According to ML-DFT (r2SCAN), a-Fe-P-B (5 at.% P and 4 at.% B, balance Fe) (remark: a learned potential made the glass) has a density of 7.44 g/cm³.

According to ML-hybrid DFT (HSE06), the (311) surface of Al4AsPbClO8 (P1) (from the bulk band edges) has an ionization potential of 7.27 eV.